Estimated by a model fitted to DFT

compound, method, remark, work of separation [J/m²]
Au (111)/Sr3GeO (100) stack, ML-r2SCAN+rVV10, this method failed a lab check: work of separation, 1.6
Pd (111)/BaNbO3 (110) stack, ML-r2SCAN+rVV10, -, 2
Cu3Al (001)/CaZn2P2 (10-11) stack, ML-r2SCAN+rVV10, this method failed a lab check: work of separation, 1.3
PdCoO2 (0001)/In (101) stack, ML-r2SCAN+rVV10, -, 3.7
Fm-3m K2S(111) on P63mc AlN(10-10), ML-r2SCAN+rVV10, -, 0.7
Cu (111)/tetragonal zirconia-structured ZrO2 (001) stack, ML-r2SCAN+rVV10, this method failed a lab check: a work of adhesion's change between two substrates, 0.9
Nb3Au (100)/TbMg (110) stack, ML-r2SCAN+rVV10, -, 2.8
CoCr2O4 (110)/Mg2Sn (110) stack, ML-r2SCAN+rVV10, -, 1.7
AgAlSe2 (110)/Sr2Sn (001) stack, ML-r2SCAN+rVV10, -, 1
Cmcm YGe(010) on P63/mmc RhTe(10-11), ML-r2SCAN+rVV10, -, 2.2
Pd (111)/Zr3AlN (001) stack, ML-r2SCAN+rVV10, -, 4.6
TiO2 (100) (P42/mnm)/Mg2PN3 (100) stack, ML-r2SCAN+rVV10, -, 0.8
ZrSi (001)/Ta3N5 (001) stack, ML-r2SCAN+rVV10, this method failed a lab check: work of separation, 3.3
CoAl (110)/TiAl-terminated Ti3AlN (111) stack, ML-r2SCAN+rVV10, "this method has passed no lab check, and failed one on pairs that react", 4.2
LaH2 (111)/CuInSe2 (101) stack, ML-r2SCAN+rVV10, this method failed a lab check: work of separation, 1.7
Mo2B (211)/Sn (110) stack, ML-r2SCAN+rVV10, -, 2.7